Estimated by a model fitted to DFT

| Formula | Theory | Remark | Work of separation [J/m²] |
|---|---|---|---|
| Sc₂Si₂O₇ (110) (thortveitite structure)–Pt (001) interface | ML-estimated r2SCAN+rVV10 | this method failed a lab check: a work of adhesion's change between two substrates | 0.95 |
| LaSF (001) on top of SrBi₂Ta₂O₉ (100) | ML-estimated r2SCAN+rVV10 | - | 1.11 |
| SiO₂ (001) [I4̄2d] on top of GeAsSe (001) | ML-estimated r2SCAN+rVV10 | - | 0.14 |
| Ni₂In₃ (0001) on top of Sn₂S₃ (101) | ML-estimated r2SCAN+rVV10 | this method failed a lab check: work of separation | 0.75 |
| TaTe₄ (110) on top of KF (100) | ML-estimated r2SCAN+rVV10 | this method failed a lab check: work of separation | 0.16 |
| monoclinic Ga₂O₃ (100) on top of PtGeSe (100) | ML-estimated r2SCAN+rVV10 | - | 0.67 |
| KCl (100) on top of ScPdSb (100) | ML-estimated r2SCAN+rVV10 | - | 0.63 |
| Mo₃B₂ (110) on top of Pd₂Si (101̄0) | ML-estimated r2SCAN+rVV10 | - | 4.23 |
| P-6m2 MoP(0001) on Ibam SiSe2(100) | ML-estimated r2SCAN+rVV10 | this method failed a lab check: work of separation | 2.63 |
| AlTi₄N₃ (0001) on top of Cd₂GeAs₄ (001) | ML-estimated r2SCAN+rVV10 | this method failed a lab check: work of separation | 2.84 |
| I4/mmm NbGa3(101) on Pbcn W2C(010) | ML-estimated r2SCAN+rVV10 | - | 4.17 |
| MgAu (100) on top of MgBe₂N₂ (101̄1) | ML-estimated r2SCAN+rVV10 | this method failed a lab check: work of separation | 0.84 |
| I4mm BaSrTi2O6(100) [perovskite (110)] on P-4m2 AlInP2(100) [zincblende (110)] | ML-estimated r2SCAN+rVV10 | - | 1.69 |
| P4/mmm NbRu(101) on P212121 KAs(001) | ML-estimated r2SCAN+rVV10 | this method failed a lab check: work of separation | 1.98 |
| Sr(001) on B-ended AlB2(0001) (aluminium diboride structure) | ML-estimated r2SCAN+rVV10 | this method has passed no lab check, and failed one on pairs that react | 2.42 |
| Fm-3m HfB12(110) on Pm-3m AuZn(110) | ML-estimated r2SCAN+rVV10 | - | 2.89 |